Machine-learning estimates, not calculations

| Formula | Method | Remark | Separation work [J/m^2] |
|---|---|---|---|
| Al(110)/CaP(10-10) | ML-predicted r²SCAN+rVV10 | this method failed a lab check: work of separation | 1.67 |
| P63/mmc Pt2B(10-10) on P63mc MoN(11-20) | ML-predicted r²SCAN+rVV10 | - | 3.82 |
| I4/mmm In(101) on P-421c Pd4S(100) | ML-predicted r²SCAN+rVV10 | - | 2.93 |
| CuTe(001)/YGa₂(11-20) | ML-predicted r²SCAN+rVV10 | - | 0.87 |
| Nb₄AlC₃(0001)/AgGaSe₂(101) | ML-predicted r²SCAN+rVV10 | this method failed a lab check: work of separation | 2.51 |
| Ni₃Si(100)/Cu₃NbSe₄(100) | ML-predicted r²SCAN+rVV10 | this method failed a lab check: work of separation | 2.03 |
| WSi₂(101)/Gd₂O₃(110) | ML-predicted r²SCAN+rVV10 | this method failed a lab check: work of separation | 1.47 |
| SrCeN₂(10-14)/Y₃TaO₇(010) | ML-predicted r²SCAN+rVV10 | - | 1.19 |
| Fm-3m Co(111) on R-3m PdCoO2(01-15) | ML-predicted r²SCAN+rVV10 | - | 2.38 |
| Ta₂GaC(0001)/TlInTe₂(110) | ML-predicted r²SCAN+rVV10 | this method failed a lab check: work of separation | 2.49 |
| hexagonal Co(0001)/TiAl₃(001) | ML-predicted r²SCAN+rVV10 | - | 4.17 |
| LuRh₂(100)/Ta₃I₇(001) | ML-predicted r²SCAN+rVV10 | this method failed a lab check: work of separation | 0.94 |